Surrogate-model predictions

Calculations on Zr in place of one Al atom paired with a Be atom at an interstitial site in wurtzite AlN (P63mc) with surrogate HSE06 (remark: shallow levels aren't counted) yield a ε(0/-1) referenced to the valence band edge of 5.14 eV.

With ML-predicted HSE06, we obtain for Al substituting for Hf and the As_O substitutional defect on neighbouring sites in monoclinic HfO2 (remark: shallow levels aren't counted) a transition level above valence band (0/-2) of 2.91 eV.